A fitted model's guesses for possibly hypothetical materials (not first-principles results).

Within ML-DFT-r2SCAN, Cu6ZrCa3Ba3Si2 (Imm2, #44) is found to have an optical absorption per unit volume of a small spherical particle in water between 400 and 700 nm of 23.5 μm²/μm³. Within ML-DFT-r2SCAN, Ag2Pt8P (Immm, #71) is found to have a ρλ along the most favorable axis of 11.4 ×10⁻¹⁶ Ω m². Within ML-r2SCAN+rVV10, NaBr (Cmcm, #63) is found to have a predicted aV (lowest direct gap) of -3.10 eV. Within ML-DFT-r2SCAN, RhNbO3(PbO3) (Cc) is found to have a modulus of elasticity of 160 GPa. SrFeP2O8 (C2/m, #12) was studied in ML-r2SCAN+U shifted to the HSE06 gap, where its n(589 nm) equals 2.07. CuBiCaSe3 (P21/m, #11) was studied in ML-r2SCAN+rVV10 shifted to the HSE06 gap, where its lowest photon energy with direct absorption coefficient α_dir ≥ 1 μm⁻¹ equals 2.16 eV. Within ML-DFT-HSE06, InSi3N5 (P21) is found to have a predicted minimum direct band gap of 4.01 eV. VK3Se4 (I-43m, #217) was studied in ML-DFT-r2SCAN, where its magnetic moment equals 0.000 Bohr magnetons per atom. Pb3Mg5Ba2 (P-4m2, #115) was studied in ML-DFT-r2SCAN, where its atomic volume equals 30.8 Å^3/atom. CoMnHfSi2 (I-4m2, #119) was studied in ML-DFT-r2SCAN, where its interband contribution to ε2 at 1 eV equals 31.4. Within ML-r2SCAN+rVV10, P213 ZrOS(100) on R-3c LaAlO3(01-12) is found to have a shortest film–substrate distance of 1.96 Å. Co2YbSi2 (I4/mmm, #139) was studied in ML-DFT-r2SCAN, where its average interband contribution to Im(ε) in the 800–2500 nm range equals 36.2. Ga2ZnTi6 (C2/m, #12) was studied in ML-DFT-r2SCAN, where its DOS at EF equals 0.65 per eV per atom. Cmcm FeAl6(001) on P4/nmm NdOBr(001) was studied in ML-r2SCAN+rVV10, where its shortest film–substrate distance equals 2.98 Å. Within ML-DFT-r2SCAN, V6Cr18Ga3RuPt4 (R3m) is found to have a DOS at EF of 0.557 per eV per atom. Within ML-r2SCAN+rVV10, Y4N2S3 (C2/m) (at 300 K) is found to have a κ_lat of 9.7 W/m-K. W2UK12O15 (C2/c, #15) was studied in ML-DFT-r2SCAN, where its phonon free energy at 100 K equals 45.5 meV/atom. TaGa4W4 (I4/mmm, #139) was studied in ML-DFT-r2SCAN, where its interband contribution to ε2 at 1 eV equals 28.6. Sr4La8Ga2Pd2Pt (P31m) was studied in ML-DFT-r2SCAN, where its interband contribution to ε2 at 0.5 eV equals 66. Within ML-DFT-r2SCAN, YRh2Au (P4/mmm) is found to have a modulus of elasticity of 183 GPa. La6CuIn2 (P-62m) was studied in ML-DFT-r2SCAN, where its average elastic wave velocity vm equals 1.78 km/s. Within ML-DFT-r2SCAN, Co2Pt (Cmcm) is found to have a daylight transmittance of a 10 nm film of 14.4 %. Within ML-DFT-HSE06, Co2VP2O8 (P-1, #2) is found to have a double refraction of 0.049. Within ML-DFT (LDA), MgBaO3 (P63cm, #185) is found to have an atomic volume of 13.4 Å^3/atom. Within ML-r2SCAN+rVV10, Ag2BaS2(0001) on a Cu2ZnGeSe4(001) substrate is found to have a shortest film–substrate distance of 2.35 Å. Within ML-r2SCAN+U shifted to the HSE06 gap, NiLi6F8 (Fm-3m, #225) is found to have a RI (long-wavelength limit) of 1.415. Within ML-DFT-r2SCAN, CaMgP3O2N5 (Pmmn) is found to have a universal anisotropy of 0.83. Within ML-r2SCAN+U+rVV10, MnNb2F12 (P-1) is found to have a κ_min of 0.660 W/m-K. Within ML-DFT-HSE06, TcCdO4 (Cmcm, #63) is found to have a magnetic moment of 0.043 Bohr magnetons per atom. Within ML-DFT-r2SCAN, Pt4PdV (C2/m, #12) is found to have a second-order elastic constant C66 of 116.9 GPa. Within ML-r2SCAN+U, Hf3MnMo2O12 (P21/m) (at 300 K) is found to have a lattice thermal conductivity at a grain size of 100 nm of 3.29 W/m-K. BeIrNd (P213, #198) was studied in ML-DFT-r2SCAN, where its ΘD equals 185 K.